Machine-learning estimates, not calculations

With estimated HSE06, we obtain for fluorine substituting for carbon next to substitutional oxygen on the carbon sublattice in 4H-SiC a binding energy (positive if they attract) (Fermi level at mid-gap) of 0.03 eV. Calculations on one Ni atom in an interstitial position directly beside one H atom in an interstitial position in Si-I with ML-predicted HSE06 yield a reaction energy gain for H_i(-1) + Ni_i(0) → H_i–Ni_i(-1) of 0.6 eV. Calculations on an extra K atom between lattice sites directly beside Sc substituting for Hf in monoclinic HfO2 in P21/c with ML-predicted HSE06 yield an association energy for Sc_Hf(0) + K_i(+1) → Sc_Hf–K_i(+1) of 0.36 eV. Calculations on a single Mn atom replacing Zr and the La-on-Hf substitution on neighbouring sites in HfZrO4 in Pc (an ordered alloy) with ML-estimated HSE06 yield a binding energy of the neutral pair of 0.79 eV. Calculations on Hf on the Ga site beside a Be atom occupying a Ga site in wurtzite GaN in P63mc with ML-estimated HSE06 yield a binding energy in the neutral charge state of 3.38 eV. Calculations on silicon on the aluminum site paired with a Na_i interstitial in wurtzite AlN with estimated HSE06 yield a binding energy associated with Si_Al(+1) + Na_i(+1) → Si_Al–Na_i(+2) of -0.55 eV. With ML-estimated HSE06, we obtain for the Sr_Si-O_i complex in α-quartz SiO2 a binding energy (positive if they attract) (Sr_Si(-2) + O_i(0) → Sr_Si–O_i(-2)) of 1.11 eV.